Estimated by a model fitted to DFT

Q: What does surrogate r2SCAN+rVV10 give for tetragonal FePt(101)/hexagonal TaGe$_{2}$(10$\bar{1}$1)?
A: The work of separation is 3.22 J/m².

Q: What does surrogate r2SCAN+rVV10 give for a film of Au(001) on Y-terminated YB$_{2}$(11$\bar{2}$1) (aluminium diboride type) (remark: this method has passed no lab check, and failed one on pairs that react)?
A: The work of separation is 2.97 J/m².

Task: estimate the surrogate r2SCAN+rVV10 result for hexagonal Ti(10$\bar{1}$1)/cubic TaIr$_{3}$(110).
Answer: work of separation 6.28 J/m²

Q: What does surrogate r2SCAN+rVV10 give for cubic CaS(100)/monoclinic ZrO$_{2}$(111)?
A: The work of separation is 0.79 J/m².

Task: estimate the surrogate r2SCAN+rVV10 result for C2/m TaAs2(20-1) on P6/mmm YbSi2(11-21).
Answer: work of separation 1.63 J/m²

Q: What does surrogate r2SCAN+rVV10 give for cubic TiRe(111)/orthorhombic YGe$_{3}$(021)?
A: The work of separation is 4.11 J/m².

Task: estimate the surrogate r2SCAN+rVV10 result for a film of Na(110) on Li$_{2}$O(110) (antifluorite type) (remark: this method failed a lab check: a work of adhesion's change between two substrates).
Answer: work of separation 0.4 J/m²

Q: What does surrogate r2SCAN+rVV10 give for tetragonal V$_{5}$Si$_{3}$(110)/cubic LaMg(110)?
A: The work of separation is 2.84 J/m².

Q: What does surrogate r2SCAN+rVV10 give for La(001) on WO3(010) (monoclinic tungsten trioxide structure) (remark: this method failed a lab check: a work of adhesion's change between two substrates)?
A: The work of separation is 3.28 J/m².

Q: What does surrogate r2SCAN+rVV10 give for P4/mbm V3B2(100) on Im-3m W(110)?
A: The work of separation is 5.87 J/m².

Task: estimate the surrogate r2SCAN+rVV10 result for cubic NiSi$_{2}$(110)/tetragonal Mo$_{2}$B(101).
Answer: work of separation 4.19 J/m²

Task: estimate the surrogate r2SCAN+rVV10 result for P4/mmm PdHg(101) on P42/mnm MgF2(100) (remark: this method failed a lab check: work of separation).
Answer: work of separation 0.29 J/m²

Q: What does surrogate r2SCAN+rVV10 give for a film of Pd(001) on BaWO$_{4}$(001) (scheelite type) (remark: this method failed a lab check: a work of adhesion's change between two substrates)?
A: The work of separation is 0.77 J/m².

Task: estimate the surrogate r2SCAN+rVV10 result for orthorhombic InS(101)/rhombohedral B$_{6}$P(01$\bar{1}$2).
Answer: work of separation 2 J/m²

Task: estimate the surrogate r2SCAN+rVV10 result for a film of Sr(111) on InTaO$_{4}$($\bar{1}$11) (wolframite type) (remark: this method failed a lab check: a work of adhesion's change between two substrates).
Answer: work of separation 2.58 J/m²

Q: What does surrogate r2SCAN+rVV10 give for hexagonal TiB$_{2}$(0001)/cubic Al(100)?
A: The work of separation is 4.23 J/m².

Task: estimate the surrogate r2SCAN+rVV10 result for Tl(0001) on ZrO2(101) (tetragonal zirconia structure) (remark: this method failed a lab check: a work of adhesion's change between two substrates).
Answer: work of separation 0.49 J/m²

Q: What does surrogate r2SCAN+rVV10 give for tetragonal Nb$_{3}$B$_{2}$(100)/cubic Pb(100)?
A: The work of separation is 2.12 J/m².

Q: What does surrogate r2SCAN+rVV10 give for cubic Na2O(110)/tetragonal Cu2ZnGeS4(001)?
A: The work of separation is 0.91 J/m².

Q: What does surrogate r2SCAN+rVV10 give for P-3m1 ThCu2P2(0001) on P213 OsSi(100)?
A: The work of separation is 2.49 J/m².

Q: What does surrogate r2SCAN+rVV10 give for Im-3m Ta(110) on I4/mmm Sr3Ti2O7(001) (remark: this method failed a lab check: work of separation)?
A: The work of separation is 1.88 J/m².

Task: estimate the surrogate r2SCAN+rVV10 result for rhombohedral B(01$\bar{1}$2)/orthorhombic ZrO$_{2}$(100).
Answer: work of separation 2.89 J/m²

Q: What does surrogate r2SCAN+rVV10 give for trigonal SiTe$_{2}$(01$\bar{1}$1)/tetragonal In(001)?
A: The work of separation is 0.55 J/m².

Q: What does surrogate r2SCAN+rVV10 give for cubic Co$_{2}$MnSi(110)/cubic Na$_{3}$OCl(110) (remark: this method failed a lab check: work of separation)?
A: The work of separation is 0.68 J/m².